Estimated by a model fitted to DFT

wurtzite BeO, Ca_Be-F_O pair by ML-predicted HSE06 (remark: shallow levels aren't counted) → ε(-3/-5) − E_V 9.57 eV
crystalline InGaZnO4, with Ga and Zn ordered in rows, Hf on Zn's site next to a vacancy of Zn by surrogate HSE06 (remark: shallow levels aren't counted) → location of ε(+1/0) above the valence band edge 0.62 eV
m-ZrO2, In on Zr's site next to N on O's site by ML-predicted HSE06 (remark: shallow levels aren't counted) → +2/+1 thermodynamic level (from VBM) 1.82 eV
wurtzite AlN, Cr_i defect and Ca at a site normally held by Al on neighbouring sites by estimated HSE06 (remark: shallow levels aren't counted) → ε(+1/0) referenced to the valence band edge 2.58 eV
diamond-cubic Ge in Fd-3m, Ge monovacancy in the first coordination shell of substitutional K on the Ge site by ML-predicted HSE06 (remark: shallow levels aren't counted) → transition level above valence band (-1/-2) 0.62 eV
Hf0.5Zr0.5O2 in hafnia's polar orthorhombic form, with Hf and Zr in alternate (001) planes, complex of an extra H atom between lattice sites and Li at an interstitial site at nearest-neighbour separation by ML-estimated HSE06 (remark: shallow levels aren't counted) → transition level above valence band (+2/0) 3.76 eV
beta-SiC, Bi at a C site next to a Ni_i interstitial by estimated HSE06 (remark: shallow levels aren't counted) → transition level above valence band (+3/+2) 0.02 eV
monoclinic HfO2, Al on Hf's site next to interstitial O by ML-estimated HSE06 (remark: shallow levels aren't counted) → -1/-3 charge-state transition energy above the VBM 2.78 eV
zinc-blende GaP, complex of indium at a gallium site and a beryllium atom at an interstitial site by estimated HSE06 (remark: shallow levels aren't counted) → location of ε(+2/0) above the valence band edge 1.23 eV
beta-Si3N4 in P63/m, 1NN complex of the Fe_i defect with Fe at a site normally held by Si by ML-predicted HSE06 (remark: shallow levels aren't counted) → +2/+1 ionization level above the VBM 0.66 eV
HfSiO4 in I41/amd, nearest-neighbour pair of Sn occupying one Hf site and Sr at a site normally held by Hf by ML-estimated HSE06 (remark: shallow levels aren't counted) → transition level above valence band (+1/0) 0.35 eV
β-Ga2O3 in C2/m, one As atom in place of a host O atom with one Ti atom in place of a host Ga atom as its nearest neighbour by estimated HSE06 (remark: shallow levels aren't counted) → (+1/0) level measured from the valence band maximum 2.08 eV
α-Al2O3, nearest-neighbour configuration of a single Ga atom replacing O and N substituting for O by ML-HSE06 (remark: shallow levels aren't counted) → transition level above valence band (-1/-2) 5.03 eV
bixbyite Sc2O3, nearest-neighbor pair of Sb replacing a Sc atom and Cl in place of one O atom by ML-HSE06 (remark: shallow levels aren't counted) → -1/-2 thermodynamic level (from VBM) 5.39 eV
diamond cubic Si, Ga on Si's site next to interstitial Be by ML-predicted HSE06 (remark: shallow levels aren't counted) → thermodynamic charge transition level (+1/-1) from the valence band 1.08 eV
alpha-quartz SiO2, one Mg atom in place of a host Si atom with an extra Na atom between lattice sites as its nearest neighbour by estimated HSE06 (remark: shallow levels aren't counted) → +2/+1 charge-state transition energy above the VBM 0.28 eV
CuAu-I ordered InGaAs2, In vacancy beside Mo replacing a Ga atom, an ordered alloy by surrogate HSE06 (remark: shallow levels aren't counted) → position of the 0/-1 level above the VBM 0.24 eV
wurtzite GaN in P63mc, Al_Ga-Cl_N complex by ML-predicted HSE06 (remark: shallow levels aren't counted) → +2/0 level relative to the VBM 2.97 eV